Machine-learning estimates, not calculations

compound	functional	remark	result
P6/mmm LaZn5(10-10) on P4/mmm NbIr(100)	ML-r²SCAN+rVV10	-	work of interfacial separation 3.7 J/m2
C2/m tantalum diantimonide (001)/Pnma beryllium aluminate (100)	ML-r²SCAN+rVV10	this method failed a lab check: work of separation	work of interfacial separation 1.7 J/m2
Im-3m molybdenum(111)/C2/m CuAl(001)	ML-r²SCAN+rVV10	-	work of interfacial separation 4 J/m2
P63/mmc carbon(0001)/P21/m Pt6Si5(001)	ML-r²SCAN+rVV10	-	work of interfacial separation 0.4 J/m2
Pm-3m TbZn(110)/Im-3m tungsten(110)	ML-r²SCAN+rVV10	-	work of interfacial separation 3.6 J/m2
P63/mmc rhenium(10-10)/Fdd2 Y3Ge5(001)	ML-r²SCAN+rVV10	-	work of interfacial separation 3.8 J/m2
Cmcm zirconium monosilicide (010)/P-1 Nb2Se9(010)	ML-r²SCAN+rVV10	this method failed a lab check: work of separation	work of interfacial separation 1.2 J/m2
Fm-3m aluminum(111)/Fm-3m strontium telluride (100)	ML-r²SCAN+rVV10	this method failed a lab check: work of separation	work of interfacial separation 0.5 J/m2
Pm-3n Nb3Sn(100) on Cmcm ZrGe2(001)	ML-r²SCAN+rVV10	-	work of interfacial separation 3.2 J/m2
Pm-3m TmAu(110)/P4/mmm NbRu(111)	ML-r²SCAN+rVV10	-	work of interfacial separation 3.4 J/m2
Pm-3n Nb3Pt(110)/P-6m2 molybdenum monocarbide (11-20)	ML-r²SCAN+rVV10	-	work of interfacial separation 4.8 J/m2
I41/amd tungsten monoboride (001)/P63/mmc titanium silicon carbide (10-12)	ML-r²SCAN+rVV10	-	work of interfacial separation 4.2 J/m2
Fm-3m niobium nitride (100)/P4/mmm manganese aluminum (001)	ML-r²SCAN+rVV10	-	work of interfacial separation 2.9 J/m2
Fd-3m lutetium titanate (100)/Fd-3m yttrium dititanate (100)	ML-r²SCAN+rVV10	-	work of interfacial separation 1.7 J/m2
P63/mmc AuSn(10-10)/Pm-3m Cu3Au(100)	ML-r²SCAN+rVV10	-	work of interfacial separation 2.2 J/m2
CuZn(110)/sodium tantalate (120) (orthorhombic perovskite type) interface	ML-r²SCAN+rVV10	this method failed a lab check: a work of adhesion's change between two substrates	work of separation (WoS) 0.6 J/m2